ML-r2SCAN meta-GGA gives Be6Si2C (P4/mmm, No. 123) a B0 of 129 GPa.

ML-HSE06 hybrid DFT predicts that a (001)-oriented surface of In2(TeO3)3 (Pnma, No. 62) (from the bulk band edges) has a VBM depth below vacuum of 6.55 eV.

ML-r2SCAN+rVV10 predicts that bilayer Cu2WS4 (remark: this method failed a lab check) has a work of adhesion of 0.274 J m⁻².

ML-r2SCAN+rVV10 gives bilayer InSe (remark: this method failed a lab check) a work of adhesion of 0.240 J m⁻².

ML-r2SCAN+rVV10 gives amorphous Hf64Sc23Si13 oxide (remark: a learned potential made the glass) a Young's modulus of 135 GPa.

ML-r2SCAN with HSE06's shift gives amorphous Ga0.91Si0.09O0.906N0.426 (remark: a learned potential made the glass; this method failed a lab check) an estimated band gap energy by the Tauc method of 3.04 eV.

ML-r2SCAN meta-GGA predicts that Zr2SiN4 (P31m) has a shear modulus of 93 GPa.

ML-r2SCAN with HSE06 band edges gives the V3Ge/3C-SiC (110) interface (remark: this method failed a lab check) a Schottky barrier height for electrons of 0.36 eV.